Properties predicted by machine learning for possibly hypothetical materials (not calculations).

Ca3Zn2Bi4 in C2/m / ML-r2SCAN+rVV10 / elastic constant (C66): 22.5 GPa
CdAl2S3Se in P1 / ML-r2SCAN+rVV10 / elastic constant (C66): 30.0 GPa
InGeTaS5 in P-1 / ML-DFT (r2SCAN) / elastic constant (C66): 13.1 GPa
NiMn2VO6 in P1 / ML-r2SCAN+U / elastic constant (C66): 80.2 GPa
B2TiS3 in P21/m / ML-r2SCAN+rVV10 / elastic constant (C66): 38.4 GPa
Li10H12Nd2O14 in P-1 / ML-r2SCAN+rVV10 / elastic constant (C66): 30.1 GPa
CaNi2Ta10 in Fmmm / ML-DFT (r2SCAN) / elastic constant (C66): 66.8 GPa
Sr2AgMgN in P21/m / ML-r2SCAN+rVV10 / elastic constant (C66): 16.9 GPa
La2CuSb3Al4 in P-4m2 / ML-DFT (r2SCAN) / elastic constant (C66): 32.4 GPa
NbAg4Cu5 in P4/mmm / ML-DFT (r2SCAN) / elastic constant (C66): 42.9 GPa
CaMg2Cu2 in C2/m / ML-DFT (r2SCAN) / elastic constant (C66): 31.1 GPa
Ti2RhSn in P4/mmm / ML-DFT (r2SCAN) / elastic constant (C66): 81.9 GPa